Calculated results with some random noise added

Q: What does approximate r²SCAN give for Ni migration by the interstitial mechanism in HfO2 [Pca21] (polar orthorhombic, charge 0)?
A: The [0 0 1] migration barrier is 0.72 eV.